- Co2Ni3P3 [I-4m2]: ML-r²SCAN reflectivity at 650 nm 53.6 %